Machine-learning estimates, not calculations

Task: estimate the surrogate r²SCAN+rVV10 result for the trigonal Cs2PtC2(10-10)/tetragonal GeO2(100) interface.
Answer: interface separation energy 0.53 J m⁻²

Task: estimate the surrogate r²SCAN+rVV10 result for the antifluorite Rh2P(100)/orthorhombic RuB2(110) interface.
Answer: interface separation energy 4.74 J m⁻²

Task: estimate the surrogate r²SCAN+rVV10 result for the cubic YH2(111)/WC-type MoP(10-11) interface.
Answer: interface separation energy 2.49 J m⁻²

Task: estimate the surrogate r²SCAN+rVV10 result for the hexagonal WB2(10-12)/hexagonal AlN(10-10) interface (remark: this method failed a lab check: work of separation).
Answer: interface separation energy 2.07 J m⁻²

Q: What does surrogate r²SCAN+rVV10 give for the sillenite Bi12GeO20(100)/tetragonal AgTaF6(001) interface?
A: The interface separation energy is 0.79 J m⁻².

Q: What does surrogate r²SCAN+rVV10 give for the tetragonal YB4(001)/fcc Al(110) interface?
A: The interface separation energy is 2.76 J m⁻².

Task: estimate the surrogate r²SCAN+rVV10 result for the TaN(10-11) [P-6m2]/hexagonal VB2(10-11) interface.
Answer: interface separation energy 5.9 J m⁻²

Q: What does surrogate r²SCAN+rVV10 give for Im-3m Nb(110) on I41md NbAs(101)?
A: The interface separation energy is 3.79 J m⁻².

Q: What does surrogate r²SCAN+rVV10 give for the hexagonal Co(10-10)/hexagonal ScB2(10-11) interface?
A: The interface separation energy is 3.49 J m⁻².

Q: What does surrogate r²SCAN+rVV10 give for the cubic NbC(100)/cubic SrMg(111) interface?
A: The interface separation energy is 1.6 J m⁻².

Q: What does surrogate r²SCAN+rVV10 give for Cd(0001) on ZnF2(110) (rutile structure) (remark: this method failed a lab check: a work of adhesion's change between two substrates)?
A: The work of interfacial separation per unit area is 0.5 J m⁻².

Q: What does surrogate r²SCAN+rVV10 give for the cementite-type Cr3C(001)/fcc Pt(111) interface?
A: The interface separation energy is 5.78 J m⁻².

Q: What does surrogate r²SCAN+rVV10 give for the orthorhombic Co2Si(001)/orthorhombic SrCaSi(100) interface (remark: this method failed a lab check: work of separation)?
A: The interface separation energy is 1.68 J m⁻².

Q: What does surrogate r²SCAN+rVV10 give for the TiSi2(021) [Cmcm]/bcc Li(110) interface?
A: The interface separation energy is 2.23 J m⁻².

Q: What does surrogate r²SCAN+rVV10 give for the orthorhombic ScGe(010)/antifluorite Rh2P(111) interface?
A: The interface separation energy is 2.6 J m⁻².

Q: What does surrogate r²SCAN+rVV10 give for the orthorhombic Pd3B(001)/rhombohedral NdAlO3(10-14) interface (remark: this method failed a lab check: work of separation)?
A: The interface separation energy is 1.59 J m⁻².

Q: What does surrogate r²SCAN+rVV10 give for the β-W(110)/cubic BaF2(110) interface (remark: this method failed a lab check: work of separation)?
A: The interface separation energy is 0.84 J m⁻².

Q: What does surrogate r²SCAN+rVV10 give for the γ′-Cu3Al(001)/fcc Au(100) interface?
A: The interface separation energy is 2.72 J m⁻².

Task: estimate the surrogate r²SCAN+rVV10 result for P4/mbm Hf3Ge2(100) on Fm-3m Pt(100).
Answer: interface separation energy 5.61 J m⁻²

Q: What does surrogate r²SCAN+rVV10 give for P-3m1 Ni2In3(10-10) on P63/mmc Zr(10-10)?
A: The interface separation energy is 3.34 J m⁻².

Task: estimate the surrogate r²SCAN+rVV10 result for I41/amd YSi2(101) on P63/mmc Ru(0001).
Answer: interface separation energy 3.97 J m⁻²

Q: What does surrogate r²SCAN+rVV10 give for the α-Pt2Si(112)/orthorhombic ScAlN2(010) [wurtzite (10-10)] interface (remark: this method failed a lab check: work of separation)?
A: The interface separation energy is 2.4 J m⁻².

Q: What does surrogate r²SCAN+rVV10 give for the cubic YIr2(110)/cubic ZrO2(110) interface (remark: this method failed a lab check: work of separation)?
A: The interface separation energy is 2.34 J m⁻².

Q: What does surrogate r²SCAN+rVV10 give for the fcc Au(111)/hexagonal Na3P(10-10) interface (remark: this method failed a lab check: work of separation)?
A: The interface separation energy is 0.9 J m⁻².